Rough figures, taken from calculations and perturbed at random.

As for the complex formed by N substituting for C and N substituting for C (N_C–N_C) in 3C-silicon carbide (F-43m), the E_bind (energy cost of separating the pair) for neutral pair from neutral constituents with approximate HSE comes out at -0.60 eV.
Density functional theory with approximate HSE puts the (2+/3+) CTL above the VBM for the complex formed by F substituting for O and N substituting for O (F_O–N_O) in rhombohedral LAO (R-3c) (remark: the host may rearrange around F_O–N_O(+3); the host may rearrange around F_O–N_O(+2)) at 1.3 eV.
The approximate r2SCAN+rVV10 with HSE06 band edges functional places the conduction band offset of BaH₂ with respect to AgInS₂ for the BaH₂(001) (Pnma)/AgInS₂(101) (I-42d) heterojunction at 2.10 eV.
Using approximate r2SCAN+rVV10 with HSE06 band edges, we find that the electron barrier height for a NbRh₃(100) (Pm-3m) contact on Cu₂ZnSnS₄(100) (I-4) (remark: this method failed a lab check: a barrier's change between two metals on one substrate) is about 0.4 eV.
What does approximate r²SCAN give for the upper-bound estimate of the three-dimensional migration energy barrier of interstitial Fe diffusion in aluminum nitride (P6₃mc, wurtzite, q = +2) (remark: At the highest saddle the closed shell isn't the lowest electronic state; If the spin changes on the way, to 4 unpaired electrons, the barrier in r2SCAN could be as low as 1.30 eV; In HSE06 the form with 4 unpaired electrons is 0.10 eV lower, and its own barrier is 1.11 eV; If the spin changes on the way, to 2 unpaired electrons, the barrier in r2SCAN in the smaller cell could be as low as 1.97 eV)? 3.88 eV.
At the approximate PBE0 level, the (+/2+) CTL above the VBM for the complex formed by Y substituting for Zr and Y substituting for Zr (Y_Zr–Y_Zr) in monoclinic zirconium dioxide (P2₁/c) (remark: the host may rearrange around Y_Zr–Y_Zr(+2); the host may rearrange around Y_Zr–Y_Zr(+1)) is about -0.1 eV.
For cadmium sitting on gallium or indium sites where the In₀.₅Ga₀.₅As layer meets the underlying InP(001) (1.43×10¹⁴ per cm²), we find the approximate r²SCAN E_seg (relative to bulk InP) to be -0.23 eV.
For the change in the band discontinuities ΔEv and ΔEc (In₀.₅Al₀.₅As minus InP) for boron sitting on aluminum or indium sites where the In₀.₅Al₀.₅As layer meets the underlying InP(001) (0.72×10¹⁴ per cm²), the approximate r²SCAN value is about 0.01 eV.
For the work of separation (WoS) for MoO₃(100) (Pnma)/Cu₂SiSe₃(010) (Cc), the approximate r2SCAN+rVV10 value is 0.31 J m-2.
The table lists the approximate r2SCAN+rVV10 with HSE06 band edges conduction band offset of PtTeS with respect to HfS₂ for PtTeS/HfS₂ bilayer as -0.6 eV.
For ZrVSi on β-Ga₂O₃(100) (remark: this method failed its lab check), the hole barrier height expected from approximate r2SCAN with HSE06 band edges is 3.5 eV.
Approximate HSE interstitial site energy in the bulk-like region of Si₀.₅Ge₀.₅, referenced to the main interfacial site for Cu in an interfacial interstitial site of the Si₀.₅Ge₀.₅/Si(001) heterostructure (1.69×10¹⁴ per cm²) (remark: another sort of site lies lower; the alloy is an ordered stand-in): about 0.1 eV.
The approximate r²SCAN data give the relative energy of the most stable configuration found at 3.85 Å separation (q = 0, closest pair set to zero) for Al on Si's site next to Sb on Si's site in diamond cubic Si (Fd-3m) as about 0.4 eV.
At the approximate r2SCAN+rVV10 with HSE06 band edges level, the conduction band offset of MoTe₂ with respect to BiTeI for MoTe₂/BiTeI bilayer (remark: unreliable, as it has next to no gap) is 1.04 eV.
